Calculated results with some random noise added

approximate HSE06 predicts that F substituting for O paired with an O vacancy in m-HfO2 has a binding energy, neutral complex from neutral partners of 0.95 eV.